Neural-network predictions.

Within ML-r2SCAN+U, Sr9Li2CeMnV3O19 (space group P-1) is found to have an effective hole mass of 16 mₑ.